triclinic La₇Tm₂Ni₅Ge₂ (space group P-1, triclinic) by ML-r2SCAN -> shear modulus μ 17.9 GPa
LiSr2RuN4 (space group P21/m) by ML-r2SCAN -> incompressibility 81 GPa
monoclinic TiAgAu₂P₅ (001) surface (space group C2/m, monoclinic) by ML-r²SCAN+rVV10 -> surface energy γ 0.83 J/m2
monoclinic BaSc₂F₈ (100) surface (space group C2/m, monoclinic), from the bulk band edges by ML-r2SCAN -> E_vac − E_VBM 9.29 eV